ML-r²SCAN gives Zr2Ni2Al (space group P4/mbm) an electron-phonon resistivity at 300 K of 39 uOhm cm.
ML-r²SCAN predicts that Sc2Ni3Ga (space group P63/mmc) has an electron-phonon resistivity at 300 K of 30 uOhm cm.
ML-PBEsol+SOC predicts that monoclinic Sr-Ca-Y-Zn compound SrCa₃Y₃Zn₂ (space group C2/m) has an electron-phonon resistivity at 300 K of 111 uOhm cm.
ML-r²SCAN gives trigonal uranium copper arsenide UCu₂As₂ (space group P3̄m1) an electron-phonon resistivity at 300 K of 54 uOhm cm.
ML-PBEsol+SOC predicts that orthorhombic tantalum telluride TaTe₃ (space group Fmm2) has an electron-phonon resistivity at 300 K of 82 uOhm cm.
ML-PBEsol predicts that tetragonal zirconium silicide Zr₃Si₂ (space group P4mm) has an electron-phonon resistivity at 300 K of 31 uOhm cm.
ML-r²SCAN predicts that tetragonal Pd-Sn-Bi compound Pd₁₅Sn₄Bi (space group P4/mmm) has an electron-phonon resistivity at 300 K of 33 uOhm cm.
ML-PBEsol+SOC gives MgZnBe (space group P2/c) an electron-phonon resistivity at 300 K of 12 uOhm cm.
ML-r²SCAN gives monoclinic hafnium zirconium silicide HfZrSi₂ (space group P2₁/m) an electron-phonon resistivity at 300 K of 20 uOhm cm.
ML-r²SCAN gives triclinic scandium niobium chromium oxide Sc₃Nb₁₂CrO₄ (space group P1) an electron-phonon resistivity at 300 K of 108 uOhm cm.
ML-r²SCAN predicts that CaPdAg (space group Pnma) has an electron-phonon resistivity at 300 K of 8 uOhm cm.
ML-r²SCAN gives monoclinic La-Ni-Cu compound La₄Ni₅Cu₂ (space group P2/m) an electron-phonon resistivity at 300 K of 53 uOhm cm.
ML-PBEsol+SOC gives hexagonal Ta-Pt-In compound TaPtIn (space group P6̄2m) an electron-phonon resistivity at 300 K of 87 uOhm cm.
ML-r²SCAN predicts that ZrTi3Nb4Cu8 (space group P-62m) has an electron-phonon resistivity at 300 K of 73 uOhm cm.
ML-r²SCAN predicts that BaCaGa5Ag5 (space group Pmmm) has an electron-phonon resistivity at 300 K of 25 uOhm cm.
ML-r²SCAN predicts that orthorhombic zinc titanium carbide ZnTi₆C₄ (space group Cmcm) has an electron-phonon resistivity at 300 K of 38 uOhm cm.
ML-PBEsol+SOC gives tetragonal Y-Pd-Pt-Al compound Y₂Pd₃PtAl₄ (space group P4̄m2) an electron-phonon resistivity at 300 K of 32 uOhm cm.
ML-r²SCAN predicts that LaAu2 (space group P6/mmm) has an electron-phonon resistivity at 300 K of 31 uOhm cm.
ML-r²SCAN predicts that hexagonal vanadium molybdenum nitride V₂MoN₃ (space group P6̄2m) has an electron-phonon resistivity at 300 K of 12 uOhm cm.
ML-r²SCAN predicts that tetragonal potassium copper phosphide KCu₂P₂ (space group I4/mmm) has an electron-phonon resistivity at 300 K of 17 uOhm cm.
ML-r²SCAN predicts that orthorhombic lanthanum plutonium ruthenium silicide LaPuRu₂Si (space group Pbam) has an electron-phonon resistivity at 300 K of 117 uOhm cm.
ML-PBEsol predicts that Nb3Al2Co13Pt (space group R-3m) has an electron-phonon resistivity at 300 K of 80 uOhm cm.
ML-r²SCAN predicts that monoclinic hafnium zirconium scandium nitride Hf₆Zr₅Sc₆N₁₆ (space group P2/m) has an electron-phonon resistivity at 300 K of 23 uOhm cm.
ML-PBEsol predicts that hexagonal Gd-Ni-Cu compound GdNiCu (space group P6̄2m) has an electron-phonon resistivity at 300 K of 32 uOhm cm.
ML-r²SCAN predicts that tetragonal Li-Zr-Ga-Fe compound Li₄Zr₈Ga₈Fe₁₅ (space group I4/mmm) has an electron-phonon resistivity at 300 K of 91 uOhm cm.
ML-PBEsol gives tetragonal Y-Nb-Ru-Sn compound YNbRu₄Sn₂ (space group P4/mmm) an electron-phonon resistivity at 300 K of 29 uOhm cm.
ML-PBEsol predicts that orthorhombic Y-Zn compound YZn₂ (space group Imma) has an electron-phonon resistivity at 300 K of 35 uOhm cm.
ML-r²SCAN gives Tl2Cu3Si5Pd5 (space group Fm-3m) an electron-phonon resistivity at 300 K of 26 uOhm cm.
ML-r²SCAN predicts that hexagonal technetium osmium nitride Tc₂OsN (space group P6̄m2) has an electron-phonon resistivity at 300 K of 12 uOhm cm.
ML-r²SCAN predicts that tetragonal Ga1 In3 Ru1 Sr1 Zr3 (space group I4mm) has an electron-phonon resistivity at 300 K of 62 uOhm cm.
ML-r²SCAN predicts that trigonal C5 Nb1 Sb21 Ta1 (space group P3m1) has an electron-phonon resistivity at 300 K of 96 uOhm cm.
ML-r²SCAN predicts that tetragonal Ca-Ta-Bi-Rh compound CaTa₄Bi₅Rh₂ (space group P4/m) has an electron-phonon resistivity at 300 K of 95 uOhm cm.